Machine-learning estimates (not first-principles results)

When Ce3Cu2Si4 (C2/m) is calculated with ML-DFT (r2SCAN), the Im ε_inter at ħω = 3 eV is 12.8.
We ran ML-DFT (r2SCAN) on GaCu3Sr (Imma, orthorhombic) and found that its Im ε_inter at ħω = 3 eV is 6.64.
We ran ML-DFT (r2SCAN) on W2P3 (Cm) and found that its Im ε_inter at ħω = 3 eV is 14.4.
We ran ML-DFT (r2SCAN) on SnPt2Sc2 (P4/mbm, tetragonal) and found that its Im ε_inter at ħω = 3 eV is 14.2.
When Sc5Ir4Ga (P4/mmm) is calculated with ML-DFT (r2SCAN), the Im ε_inter at ħω = 3 eV is 8.8.
When SnIn2Rh2 (P-3m1, trigonal) is calculated with ML-DFT (r2SCAN), the Im ε_inter at ħω = 3 eV is 10.2.
We ran ML-DFT (r2SCAN) on In6ZnLa (P4/mmm, tetragonal) and found that its Im ε_inter at ħω = 3 eV is 13.1.
When HfZr5Si4Ir3Pt (P4/nmm, tetragonal) is calculated with ML-DFT (r2SCAN), the Im ε_inter at ħω = 3 eV is 15.7.
We ran ML-r2SCAN+U+rVV10 on CrFr2Br4 (I4/mmm, tetragonal) and found that its Im ε_inter at ħω = 3 eV is 0.262.
We ran ML-DFT (r2SCAN) on La5YS6 (C2/m) and found that its Im ε_inter at ħω = 3 eV is 1.80.
We ran ML-DFT (r2SCAN) on Ru2Hf3Zn3 (Immm) and found that its Im ε_inter at ħω = 3 eV is 17.2.
We ran ML-DFT (r2SCAN) on Fe8Sc3Y3Si3B8C3 (I4/mmm, tetragonal) and found that its Im ε_inter at ħω = 3 eV is 12.5.
We ran ML-DFT (r2SCAN) on Sn2AgPd7 (I4/mmm, tetragonal) and found that its Im ε_inter at ħω = 3 eV is 9.9.
We ran ML-DFT (r2SCAN) on Zn6TaRh2 (C2/m, monoclinic) and found that its Im ε_inter at ħω = 3 eV is 16.2.
We ran ML-DFT (r2SCAN) on GaCuPt2 (Pmmn, orthorhombic) and found that its Im ε_inter at ħω = 3 eV is 10.6.
We ran ML-DFT (r2SCAN) on Rh2InTe (Pmmn) and found that its Im ε_inter at ħω = 3 eV is 10.8.
When RuCrNb2 (I4mm, tetragonal) is calculated with ML-DFT (r2SCAN), the Im ε_inter at ħω = 3 eV is 24.8.
When Ir4ZrCaS4 (P4/mmm, tetragonal) is calculated with ML-DFT (r2SCAN), the Im ε_inter at ħω = 3 eV is 12.1.
We ran ML-DFT (r2SCAN) on GaRh5Mg2P2 (P4/mbm, tetragonal) and found that its Im ε_inter at ħω = 3 eV is 11.2.
When Ru2V (I4/mmm, tetragonal) is calculated with ML-DFT (r2SCAN), the Im ε_inter at ħω = 3 eV is 30.7.
We ran ML-DFT (r2SCAN) on SnAgCo2In9Tb3 (Cm, monoclinic) and found that its Im ε_inter at ħω = 3 eV is 18.6.
When La3Ti2Cd5Rh6 (Pm) is calculated with ML-DFT (r2SCAN), the Im ε_inter at ħω = 3 eV is 16.8.
We ran ML-DFT (r2SCAN) on RuZnNb2Ta2Se8 (C2/m, monoclinic) and found that its Im ε_inter at ħω = 3 eV is 11.2.
When PtMnRuV (Pmmm, orthorhombic) is calculated with ML-DFT (r2SCAN), the Im ε_inter at ħω = 3 eV is 24.3.
When GaAu4Ba (C2/m, monoclinic) is calculated with ML-DFT (r2SCAN), the Im ε_inter at ħω = 3 eV is 7.69.
We ran ML-DFT (r2SCAN) on Ga3HfPt4Y2 (P4/mmm, tetragonal) and found that its Im ε_inter at ħω = 3 eV is 10.5.
When Zr2Ru5InSi2 (P4/mbm) is calculated with ML-DFT (r2SCAN), the Im ε_inter at ħω = 3 eV is 20.0.
When Pt6HfCa (P4/mmm, tetragonal) is calculated with ML-DFT (r2SCAN), the Im ε_inter at ħω = 3 eV is 20.2.
We ran ML-DFT (r2SCAN) on Pd7BiAs2 (I4/mmm) and found that its Im ε_inter at ħω = 3 eV is 10.9.
When CuTh2N (Cmcm, orthorhombic) is calculated with ML-DFT (r2SCAN), the Im ε_inter at ħω = 3 eV is 8.0.
When Nb6Fe5Hf (Immm, orthorhombic) is calculated with ML-DFT (r2SCAN), the Im ε_inter at ħω = 3 eV is 21.6.
We ran ML-DFT (r2SCAN) on TaIn7 (Fm-3m) and found that its Im ε_inter at ħω = 3 eV is 14.2.